Surrogate-model predictions

rutile germanium dioxide, nitrogen diffusing interstitially, triply positive / ML-r²SCAN / migration barrier: 1.27 eV
TiSi2 in Fddd, Mg migration by the vacancy mechanism, C54, on Ti's site, paired with a vacancy of Ti / ML-estimated r²SCAN / migration barrier: 3.93 eV
fcc copper, v<sub>Cu</sub>-mediated Ba<sub>Cu</sub> diffusion / ML-predicted r²SCAN / migration barrier: 1.34 eV
θ-alumina, v<sub>O</sub>-mediated P<sub>O</sub> diffusion, singly positive / estimated r²SCAN / migration barrier: 2.77 eV
zinc-blende gallium phosphide, tantalum diffusing interstitially, net charge +4 / estimated HSE / migration barrier: 2.16 eV
monoclinic hafnium oxide, v<sub>Hf</sub>-mediated B<sub>Hf</sub> diffusion, net charge -5 / ML-estimated r²SCAN / migration barrier: 2.38 eV
wurtzite beryllium oxide, v<sub>Be</sub>-mediated Hf<sub>Be</sub> diffusion, net charge 0 / estimated r²SCAN / migration barrier: 2.55 eV
rhombohedral lithium tantalate, zirconium diffusing interstitially, net charge +4 / ML-predicted r²SCAN / migration barrier: 2.54 eV
MoS2 in P63/mmc, I migration by the interstitial mechanism, bulk 2H, charge -1 / ML-estimated HSE / migration barrier: 1.11 eV
α-quartz silica, carbon diffusing interstitially, doubly negative / ML-HSE / migration barrier: 2.08 eV
AlN in P63mc, Lu migration by the interstitial mechanism, wurtzite, charge +3 / ML-r²SCAN / migration barrier: 1.57 eV
rhombohedral lanthanum aluminate, niobium diffusing interstitially, net charge +5 / estimated r²SCAN / migration barrier: 3.57 eV
rutile tin dioxide, tungsten diffusing interstitially, net charge +4 / ML-r²SCAN / migration barrier: 1.54 eV
orthorhombic disilicon dinitride oxide, vanadium diffusing interstitially, net charge 0 / ML-HSE / migration barrier: 0.61 eV
orthorhombic yttrium fluoride, v<sub>F</sub>-mediated As<sub>F</sub> diffusion, singly negative / estimated r²SCAN / migration barrier: 1.68 eV
zinc-blende cadmium telluride, titanium diffusing interstitially, net charge +4 / ML-predicted r²SCAN / migration barrier: 1.35 eV